These calculated values have been blurred a little, so none is exact

Crystal	System	Method	Energy released by the reaction Si_Hf(0) + Zr_Hf(0) → Si_Hf–Zr_Hf(0) [eV]
monoclinic HfO2	Si on Hf's site next to Zr on Hf's site	approximate HSE06	0.01